- V₃Pd/aluminum nitride (0001̄) interface: ML-r²SCAN interface energy 2.28 J/m^2
- TaRh₃/cadmium selenide (0001̄) interface: ML-r²SCAN interface energy 1.04 J/m^2
- TaSi2 on β-Ga2O3(100): ML-r²SCAN interface energy 1.13 J/m^2
- TiNi₂Ga/aluminum arsenide (110) interface: ML-r²SCAN interface energy 0.85 J/m^2